Estimates for ideal, clean interfaces

{"formula": "TmAu(110) with a ZrRh3(111) overlayer", "xc": "ML-predicted r²SCAN+rVV10", "work per unit area to separate the interface into two free surfaces [J/m^2]": 3.57}
{"formula": "CaBr2(110) with a CdZnTe2(100) [zincblende (110)] overlayer", "xc": "ML-predicted r²SCAN+rVV10", "work per unit area to separate the interface into two free surfaces [J/m^2]": 0.25}
{"formula": "Tl(0001) on a La2SiO5(100) substrate", "xc": "ML-predicted r²SCAN+rVV10", "remark": "this method failed a lab check: a work of adhesion's change between two substrates", "reversible work per unit area to separate the interface into two free surfaces [J/m^2]": 0.59}
{"formula": "PbTe(100) with a Ti4O5(001) overlayer", "xc": "ML-predicted r²SCAN+rVV10", "remark": "this method failed a lab check: work of separation", "work per unit area to separate the interface into two free surfaces [J/m^2]": 0.83}
{"formula": "Im-3m Fe(110) on P63/mmc ScTe(10-10)", "xc": "ML-predicted r²SCAN+rVV10", "work per unit area to separate the interface into two free surfaces [J/m^2]": 1.49}
{"formula": "DyCl3(010) with a PtSi(101) overlayer", "xc": "ML-predicted r²SCAN+rVV10", "remark": "this method failed a lab check: work of separation", "work per unit area to separate the interface into two free surfaces [J/m^2]": 0.61}
{"formula": "Zn2SnO4(100) [spinel (110)] with a PbSe(110) overlayer", "xc": "ML-predicted r²SCAN+rVV10", "work per unit area to separate the interface into two free surfaces [J/m^2]": 1.19}
{"formula": "ZrGe(001) with a PtTe2(0001) overlayer", "xc": "ML-predicted r²SCAN+rVV10", "work per unit area to separate the interface into two free surfaces [J/m^2]": 1.3}